Machine-learning estimates, not calculations

With ML-DFT-HSE06, we obtain for Mn migration by the interstitial mechanism in GeO2 [P3121] (α-quartz, charge +3) a migration barrier of 0.36 eV.
Calculations on interstitial N diffusion in rock-salt MgO (q = -3) with estimated DFT-r2SCAN yield a migration barrier of 1.97 eV.
Calculations on interstitial Ta diffusion in hexagonal La₂O₃ (q = +5) with ML-estimated DFT-r2SCAN yield a migration barrier of 1.78 eV.
Calculations on interstitial Mg diffusion in tetragonal ZrO₂ (q = +2) with ML-predicted DFT-HSE06 yield a migration barrier of 2.07 eV.
Calculations on vacancy-assisted diffusion of substitutional C on P sites in zinc-blende InP (q = +2) with estimated DFT-r2SCAN yield a migration barrier of 2.09 eV.
With ML-DFT-HSE06, we obtain for interstitial N diffusion in zircon-type ZrSiO₄ (q = +1) a migration barrier of 2.04 eV.
Calculations on interstitial P diffusion in bixbyite Y₂O₃ (q = +1) with surrogate DFT-HSE06 yield a migration barrier of 1.51 eV.
With ML-DFT-HSE06, we obtain for P migration by the interstitial mechanism in HfZrO4 [Pc] (ordered ferroelectric, charge +1) a migration barrier of 1.41 eV.